Machine-learning estimates for known or invented materials (not calculations):

[ML-r²SCAN] amorphous Te-S-Ga (27 at.% S and 21 at.% Ga, balance Te) (remark: a learned potential made the glass): static k value = 23.7
[ML-r2SCAN+rVV10] quartz-type SiO2(0001) with a Re(0001) overlayer (remark: this method failed a lab check): separation work = 0.33 J/m²
[ML-r²SCAN] orthorhombic Ba3 La2 O6 (Pbam): effective hole mass = 2.80 m_0
[ML-r²SCAN] monoclinic Ba1 Cu3 Ga9 (C2/m): estimated Eg = 0.00 eV